A fitted model's guesses for possibly hypothetical materials (not first-principles results)

ML-r2SCAN run on In24PdTa11 (C2, #5) finished: bulk modulus B_0 = 109 GPa
ML-r2SCAN run on crystalline SrN on amorphous ZrO2 (remark: a learned potential made the glass; this method failed a lab check) finished: effective work function (EWF) = 3.6 eV
ML-r2SCAN with HSE06 band edges run on CdZnSi2P4 (I-4), Li on Cd's site (remark: further charges may be stable) finished: acceptor level (-/0) above E_v = 0.1 eV
ML-r2SCAN+rVV10 run on Pd (001)/TiC (001) interface (remark: this method failed a lab check) finished: separation work = 3.3 J/m²